Machine-learning estimates (not simulated directly)

- amorphous Sn46Ge30Te15Hf9 oxide: ML-r²SCAN (remark: a learned potential made the glass) static relative permittivity 13.0
- MgSiSb2 (I-42d), Sb-on-Si antisite, optimal growth conditions for forming the defect: ML-r²SCAN+rVV10 with HSE06 band edges (remark: further charges may be stable) E_form (EF at midgap) 0.78 eV
- YV2Al20(2 1 1) surface (Fd-3m): ML-r²SCAN work function φ 4.20 eV
- RuTa–a-HfO2 interface, interfacial oxygen 2 nm⁻²: ML-r²SCAN (remark: a learned potential made the glass) unrelaxed W_sep 3.31 J/m^2
- NaScTi2Se2S4 (C2): ML-r²SCAN predicted E_gap 0.72 eV
- Cs8Mg11 (R-3c): ML-r²SCAN predicted E_gap 0.00 eV
- ZrNbHf (I4mm): ML-r²SCAN ΔHf 0.09 eV/atom
- YOF (R-3m): ML-r²SCAN and r²SCAN+rVV10 static k value 11.6
- amorphous Si39B25Al24Ni12 oxide: ML-r²SCAN+rVV10 (remark: a learned potential made the glass) energy of formation from the elements -2.80 eV/atom
- two-layer AlOBr: ML-r²SCAN+rVV10 (remark: this method failed a lab check) interlayer separation energy 0.224 J/m^2
- Pt(001) on Y2O3(110) (bixbyite structure): ML-r²SCAN+rVV10 with HSE06 band edges barrier height ΦBn 2.96 eV
- Zr5Ru19P12 (P-62m): ML-PBEsol bulk resistivity at room temperature 132 μΩ cm